Machine-learning estimates, not calculations

the hexagonal BaAgP(0001)/cubic AlSb(111)A interface was studied in surrogate r²SCAN+rVV10, where its ideal work of separation equals 0.75 J m⁻².